Machine-learning estimates, not calculations

ML-predicted HSE06 gives platinum replacing a silicon atom paired with a Si_i interstitial in diamond cubic Si a charge-neutral pair binding energy of 2.51 eV.

ML-predicted HSE06 predicts that a nearest-neighbor pair of carbon on the silicon site and a gold atom occupying a carbon site in 4H-SiC [P63mc] has a Fermi-level-dependent binding energy at mid-gap of 2.04 eV.

surrogate HSE06 predicts that Be in place of one Ga atom next to Mo in place of one Ga atom in zinc-blende GaP [F-43m] has a binding energy (positive if they attract) (Be_Ga(-1) + Mo_Ga(+2) → Be_Ga–Mo_Ga(+1)) of 0.64 eV.

ML-estimated HSE06 predicts that the V_O defect next to one Mn atom in an interstitial position in α-Al2O3 [R-3c] (remark: shallow levels aren't counted) has an energy of the +2/+1 transition above the valence band top of 3.69 eV.

ML-estimated HSE06 predicts that Te on the N sublattice directly beside one Mn atom in place of a host Al atom in wurtzite AlN [P63mc] (remark: shallow levels aren't counted) has a transition level above valence band (+2/+1) of 1.01 eV.

ML-HSE06 gives S in place of one O atom paired with Ti substituting for Hf in HfO2 [Pca21] a binding energy (positive if they attract) (S_O(0) + Ti_Hf(-1) → S_O–Ti_Hf(-1)) of 0.63 eV.

surrogate HSE06 gives interstitial Li beside a Cu_i interstitial in alpha-quartz SiO2 [P3221] a binding energy with pair and constituents neutral of 4.14 eV.

surrogate HSE06 predicts that the Be_i-H_i complex in wurtzite GaN (remark: shallow levels aren't counted) has a +3/+1 thermodynamic level (from VBM) of 1.44 eV.

ML-predicted r2SCAN gives the interstitial Al atom with charge +3 in monoclinic ZrO2 a long-range migration barrier of 2.24 eV.

surrogate HSE06 gives one Nb atom in place of a host C atom in the first coordination shell of Sn occupying one C site in C [Fd-3m] (remark: shallow levels aren't counted) a +1/0 transition level relative to the CBM (downward) of 2.03 eV.

ML-estimated HSE06 gives Al at a site normally held by Ga in the first coordination shell of one P atom in place of a host Ga atom in monoclinic Ga2O3 a defect-pair binding energy for Al_Ga(0) + P_Ga(+2) → Al_Ga–P_Ga(+2) of 0.03 eV.

ML-predicted HSE06 predicts that K at an Y site paired with a La_Y substitution in cubic Y2O3 [Ia-3] has a binding energy (positive if they attract) (between neutral defects) of 0.18 eV.

ML-estimated r2SCAN predicts that migration of interstitial tungsten in BeO [P63mc] (wurtzite, charge 0) has a rate-limiting migration barrier of 1.84 eV.

ML-HSE06 gives K on the Ti sublattice and the H interstitial side by side in rutile TiO2 (remark: shallow levels aren't counted) a thermodynamic +2/+1 level above the valence band of 0.56 eV.

surrogate HSE06 gives Zr at a Si site beside Y substituting for Si in β-Si3N4 [P63/m] (remark: shallow levels aren't counted) a transition level above valence band (-1/-2) of 4.83 eV.

estimated hybrid DFT (HSE06) predicts that interstitial vanadium diffusion in α-quartz germania [P3_121, #152] (charge state +5) has a migration barrier of 1.24 eV.